1. xenotime-type HoAsO4: ML-r²SCAN shifted to the HSE06 gap efficiency of an ideal solar cell 0.5 μm thick by direct absorption 0.0 %
2. monoclinic PdLa15Se19O8 in Pm, monoclinic: ML-r²SCAN+rVV10 shifted to the HSE06 gap efficiency of an ideal solar cell 0.5 μm thick by direct absorption 23.6 %
3. triclinic Ti12Nb15BaO48 in P1, triclinic: ML-r²SCAN shifted to the HSE06 gap efficiency of an ideal solar cell 0.5 μm thick by direct absorption 29.1 %
4. K2Li2ThSe4 in C2/m: ML-r²SCAN+rVV10 shifted to the HSE06 gap efficiency of an ideal solar cell 0.5 μm thick by direct absorption 2.1 %